{"formula": "MgSi2B12", "sg": "Imma", "xc": "ML-hybrid DFT (HSE06)", "predicted band gap [eV]": 2.22}
{"formula": "Al2Zr3N", "sg": "P4132, #213", "xc": "ML-hybrid DFT (HSE06)", "predicted band gap [eV]": 0.00}
{"formula": "C12H17FN3O6", "sg": "Fdd2", "xc": "ML-hybrid DFT (HSE06)", "predicted band gap [eV]": 3.60}
{"formula": "Mg3(PO4)2·22H2O", "sg": "P-1, #2", "xc": "ML-hybrid DFT (HSE06)", "predicted band gap [eV]": 6.78}